# Machine-learning estimates (not first-principles results)

K(110) on B-ended HfB2(0001) (aluminium diboride structure) was studied in ML-r2SCAN+rVV10 (remark: this method failed a lab check), where its interfacial cleavage energy equals 1.99 J m⁻².